Approximate values from a learned model for real and hypothetical materials (not simulated directly)

With ML-HSE06, we obtain for Ge replacing As in MgAs$_2$ [I4$_1$22] (remark: further charges may be stable) a (0/-) charge transition level above the VBM of 0.6 eV.

Calculations on As on the In site in InAsO$_4$ [P-1] with ML-r²SCAN with HSE06 band edges (remark: further charges may be stable) yield a (0/-) charge transition level above the VBM of 4.0 eV.

Calculations on N replacing Se in GaSe [P-6m2] with ML-r²SCAN+rVV10 with HSE06 band edges (remark: further charges may be stable) yield a (0/-) charge transition level above the VBM of 0.2 eV.

With ML-DD-RSH-CAM, we obtain for Ga replacing In in InCaF$_5$ [C2/c] (remark: further charges may be stable) a (0/-) charge transition level above the VBM of 9.2 eV.

With ML-r²SCAN, we obtain for a vacant S site in SrB$_2$S$_4$ [Cc] (remark: further charges may be stable) a (0/-) charge transition level above the VBM of 2.9 eV.

Calculations on a vacant O site in InGeBiN$_2$O$_2$ [Imma] with ML-HSE06 (remark: further charges may be stable) yield a (0/-) charge transition level above the VBM of 1.9 eV.

Calculations on a vacant K site in K$_2$SiP$_2$ [Ibam] with ML-HSE06 (remark: further charges may be stable) yield a (0/-) charge transition level above the VBM of 0.2 eV.

Calculations on Br replacing Te in IrSbTe [P2$_1$3] with ML-HSE06 (remark: further charges may be stable) yield a (0/-) charge transition level above the VBM of 1.3 eV.

With ML-DD-RSH-CAM, we obtain for Li replacing Be in BeCN$_2$ [I-42d] (remark: further charges may be stable) a (0/-) charge transition level above the VBM of 1.6 eV.

With ML-HSE06, we obtain for Co replacing Er in Bi$_5$Er$_3$TeS$_{14}$ [Pna2$_1$] (remark: further charges may be stable; 4f levels left out) a (0/-) charge transition level above the VBM of 0.2 eV.

With ML-HSE06, we obtain for Gd on the Si site in GdFrSiO$_4$ [Pna2$_1$] (remark: further charges may be stable) a (0/-) charge transition level above the VBM of 1.4 eV.

With ML-HSE06, we obtain for Cu replacing Hg in HgMgSi$_2$P$_4$ [I-4] (remark: further charges may be stable) a (0/-) charge transition level above the VBM of 0.4 eV.

Calculations on As replacing S in PtS$_2$ [R-3m] with ML-DD-RSH-CAM (remark: further charges may be stable) yield a (0/-) charge transition level above the VBM of 0.8 eV.

Calculations on N on O's site in Ba2SnO4 [I4/mmm] with ML-r²SCAN with HSE06 band edges (remark: further charges may be stable) yield a (0/-) charge transition level above the VBM of 2.2 eV.

Calculations on a vacant P site in SrSiP$_2$ [C2/c] with ML-HSE06 (remark: further charges may be stable) yield a (0/-) charge transition level above the VBM of 1.5 eV.

With ML-HSE06, we obtain for Al on Hf's site in CaHfSiO5 [C2/c] (remark: further charges may be stable) a (0/-) charge transition level above the VBM of 1.1 eV.

Calculations on Mn on Sc's site in ThMgScAsSe6 [P-1] with ML-r²SCAN+rVV10 with HSE06 band edges (remark: further charges may be stable) yield a (0/-) charge transition level above the VBM of 0.5 eV.

Calculations on Al replacing Sn in Sn$_3$Sc$_3$Sr$_2$Na$_4$Sb$_3$O$_{22}$ [P3m1] with ML-DD-RSH-CAM (remark: further charges may be stable) yield a (0/-) charge transition level above the VBM of 2.2 eV.

Calculations on F replacing Se in TlAs$_2$Se$_3$ [Pnma] with ML-DD-RSH-CAM (remark: further charges may be stable) yield a (0/-) charge transition level above the VBM of 1.1 eV.

Calculations on As replacing O in SnBiAcO$_6$ [Fmmm] with ML-HSE06 (remark: further charges may be stable) yield a (0/-) charge transition level above the VBM of 2.5 eV.

With ML-r²SCAN with HSE06 band edges, we obtain for N replacing O in Bi$_3$LuO$_6$ [Ia-3] (remark: further charges may be stable) a (0/-) charge transition level above the VBM of 1.1 eV.

With ML-HSE06, we obtain for Pd replacing Te in MoTe$_2$ [P-6m2] (remark: further charges may be stable) a (0/-) charge transition level above the VBM of 0.7 eV.

With ML-r²SCAN with HSE06 band edges, we obtain for a vacant O site in W$_2$Ag$_3$Li$_3$O$_6$Cl$_6$ [R-3] (remark: further charges may be stable) a (0/-) charge transition level above the VBM of 2.6 eV.

With ML-r²SCAN+rVV10 with HSE06 band edges, we obtain for Ge replacing Bi in Bi$_2$Cs$_3$Cl$_9$ [P-3m1] (remark: further charges may be stable) a (0/-) charge transition level above the VBM of 1.8 eV.

Calculations on O vacancy in ScY3O6 [C2] with ML-DD-RSH-CAM (remark: further charges may be stable) yield a (0/-) charge transition level above the VBM of 6.4 eV.

With ML-HSE06, we obtain for S on F's site in Y(TeO3)F [P21/m] (remark: further charges may be stable) a (0/-) charge transition level above the VBM of 2.2 eV.

With ML-HSE06, we obtain for an O interstitial in K$_3$NSeO$_3$ [R3c] (remark: further charges may be stable) a (0/-) charge transition level above the VBM of 2.8 eV.

With ML-r²SCAN with HSE06 band edges, we obtain for Y replacing Zr in SrZr$_4$As$_6$O$_{24}$ [R-3] (remark: further charges may be stable) a (0/-) charge transition level above the VBM of 1.6 eV.

With ML-DD-RSH-CAM, we obtain for Mg replacing Ga in Ga$_4$Sb$_3$As [P-43m] (remark: further charges may be stable) a (0/-) charge transition level above the VBM of 0.0 eV.

Calculations on N replacing O in Zn$_3$MgO$_4$ [Cm] with ML-r²SCAN with HSE06 band edges (remark: further charges may be stable) yield a (0/-) charge transition level above the VBM of 1.8 eV.

Calculations on Al on Hf's site in KHfPS5 [C2/m] with ML-HSE06 (remark: further charges may be stable) yield a (0/-) charge transition level above the VBM of 0.8 eV.

With ML-r²SCAN with HSE06 band edges, we obtain for Hf replacing La in Cs$_3$LaP$_2$O$_8$ [P2$_1$] (remark: further charges may be stable) a (0/-) charge transition level above the VBM of 6.2 eV.